{"formula": "Ca3CdBi8F32", "sg": "C2/m", "xc": "ML-r²SCAN+rVV10", "predicted band gap [eV]": 5.32}
{"formula": "ordered Na0.8Li0.2F", "sg": "P21/c", "xc": "ML-DFT (r2SCAN)", "predicted band gap [eV]": 7.47}
{"formula": "OTiBe2", "sg": "Fm-3m", "xc": "ML-DFT (r2SCAN)", "predicted band gap [eV]": 0.00}
{"formula": "NpNaFr2Cl6", "sg": "Fm-3m", "xc": "ML-r²SCAN+U+rVV10", "predicted band gap [eV]": 2.74}